Task: estimate the ML-r2SCAN+rVV10 result for PdTa2Te4 [P-3m1].
Answer: plasma frequency 2.23 eV